Estimates for ideal, clean interfaces

| Crystal | Functional | Work of separation [J m-2] |
|---|---|---|
| cubic TbHg(100) on top of hexagonal YCu5(0001) | ML-estimated r2SCAN+rVV10 | 2.9 |